Machine-learning estimates, not calculations

According to ML-r2SCAN+rVV10, molybdenum trioxide (100) [Pnma] covered by dirhodium phosphide (110) [Fm-3m] (remark: this method failed a lab check: work of separation) has an interface separation energy of 0.98 J/m^2. At the ML-r2SCAN+rVV10 level, dicesium trisulfide (110) [Cmc2_1] covered by selenium (10-10) [P3_121] shows an interface separation energy of 0.25 J/m^2. At the ML-r2SCAN+rVV10 level, discandium carbide (0001) [P-3m1] covered by Bi4Se3 (0001) [R-3m] shows an interface separation energy of 2.69 J/m^2. At the ML-r2SCAN+rVV10 level, P-3m1 Ag2F(10-10) on P-4m2 HgCdTe2(001) [zincblende (100)] (remark: this method failed a lab check: work of separation) shows an interface separation energy of 0.65 J/m^2. At the ML-r2SCAN+rVV10 level, beryllium (0001) [P6_3/mmc] covered by scandium diboride (0001) [P6/mmm] shows an interface separation energy of 4.43 J/m^2. At the ML-r2SCAN+rVV10 level, Cr(110) on YF3(010) (β-YF3 structure) (remark: this method failed a lab check: a work of adhesion's change between two substrates) shows a work of interfacial separation per unit area of 0.77 J/m^2. At the ML-r2SCAN+rVV10 level, tantalum hemicarbide (01-11) [P-3m1] covered by nickel (111) [Fm-3m] shows an interface separation energy of 4.23 J/m^2. According to ML-r2SCAN+rVV10, zirconium (0001) [P6_3/mmc] covered by V3B4 (001) [Immm] has an interface separation energy of 4.95 J/m^2. At the ML-r2SCAN+rVV10 level, FeCo (110) [Pm-3m] covered by LaRh2 (110) [Fd-3m] shows an interface separation energy of 3.53 J/m^2. At the ML-r2SCAN+rVV10 level, I-43d Cu15Si4(100) on Im-3m Mo(100) shows an interface separation energy of 4.21 J/m^2. At the ML-r2SCAN+rVV10 level, nickel nitride (10-11) [P6_322] covered by gold (110) [Fm-3m] shows an interface separation energy of 3.65 J/m^2. According to ML-r2SCAN+rVV10, potassium cuprate(III) (010) [Cmcm] covered by potassium (100) [Im-3m] (remark: this method failed a lab check: work of separation) has an interface separation energy of 0.7 J/m^2.